Surrogate-model predictions

{"formula": "Ba2NF(10-14) (R-3m) on top of Sr2ZnN2(001) (I4/mmm)", "xc": "surrogate r2SCAN+rVV10", "interface separation energy [J/m2]": 1.15}
{"formula": "Mo3Si(100) (Pm-3n) on top of Pd7Se2(001) (P21/c)", "xc": "surrogate r2SCAN+rVV10", "interface separation energy [J/m2]": 4.05}
{"formula": "Fm-3m Au(111) on Cmcm Hf3AlN(010)", "xc": "surrogate r2SCAN+rVV10", "interface separation energy [J/m2]": 4.19}
{"formula": "Co(10-10) (P63/mmc) on top of InI(111) (Cmcm)", "xc": "surrogate r2SCAN+rVV10", "remark": "this method failed a lab check: work of separation", "interface separation energy [J/m2]": 1.27}
{"formula": "Fm-3m HfB12(110) on Fd-3m Bi2Ru2O7(110)", "xc": "surrogate r2SCAN+rVV10", "interface separation energy [J/m2]": 3.41}
{"formula": "Ru2B3(10-12) (P63/mmc) on top of In(101) (I4/mmm)", "xc": "surrogate r2SCAN+rVV10", "interface separation energy [J/m2]": 2.45}
{"formula": "GaP(111)A (F-43m) on top of Na2O(111) (Fm-3m)", "xc": "surrogate r2SCAN+rVV10", "interface separation energy [J/m2]": 1.26}
{"formula": "Co2MnGa(110) (Fm-3m) on top of Ga2O3(100) (C2/m)", "xc": "surrogate r2SCAN+rVV10", "remark": "this method failed a lab check: work of separation", "interface separation energy [J/m2]": 1.16}
{"formula": "LuMg(110) (Pm-3m) on top of AlInN2(100) (Pmc21) [wurtzite (11-20)]", "xc": "surrogate r2SCAN+rVV10", "remark": "this method failed a lab check: work of separation", "interface separation energy [J/m2]": 2.82}
{"formula": "NbB(111) (Cmcm) on top of NbAs(103) (I41md)", "xc": "surrogate r2SCAN+rVV10", "interface separation energy [J/m2]": 3.13}
{"formula": "ScPt3(100) (Pm-3m) on top of NdCd(110) (Pm-3m)", "xc": "surrogate r2SCAN+rVV10", "interface separation energy [J/m2]": 3.66}
{"formula": "ZnRh2O4(100) (Fd-3m) on top of CdSnAs2(100) (I-42d)", "xc": "surrogate r2SCAN+rVV10", "interface separation energy [J/m2]": 1.95}